Approximate values from a learned model (not calculations).

Task: estimate the ML-r2SCAN meta-GGA result for Ca3Ge4In4 in Immm.
Answer: colour CIELAB (L*) 80.7